These calculated values have been blurred a little, so none is exact.

The approximate r²SCAN value of the migration energy along [0 0 1] for vacancy-mediated Ta diffusion on the Hf sublattice in monoclinic HfO2 (3- charge state) is about 3.76 eV.
As for S(i) diffusion in GaSb (neutral charge state) (remark: The final single points moved r2SCAN's barrier by -0.23 eV, so it depends on the k-points, or on which electronic state a run finds), the energy barrier for three-dimensional migration with approximate HSE06 comes out at about 0.7 eV.
The approximate r²SCAN data give the migration energy along [0 0 1] for Au(i) diffusion in β-Si3N4 (1- charge state) as 0.33 eV.
The table lists the approximate r²SCAN energy barrier for three-dimensional migration for vacancy-mediated Zr diffusion on the Co sublattice in fluorite-type CoSi2 as 2.3 eV.
If you need the energy barrier for three-dimensional migration for Ru(i) diffusion in rhombohedral TaLiO3 (2+ charge state), approximate HSE06 gives 2.79 eV.
Turning to Hf migration by the interstitial mechanism in ZnO (P63mc, wurtzite, charge +4), the approximate r²SCAN energy barrier for migration within the (0 0 1) plane amounts to about 2.42 eV.
For reference, the approximate r²SCAN energy barrier for migration within the (0 0 1) plane for Ga(i) diffusion in bulk 2H-WS2 (1+ charge state) (remark: r2SCAN's barrier changed by -0.15 eV from the smaller supercell to the larger, so it may not be converged in the cell's size) is 1.00 eV.
Approximate HSE06 puts the energy barrier for migration within the (0 0 1) plane for Sb(i) diffusion in 4H-SiC (3+ charge state) at 4.26 eV.
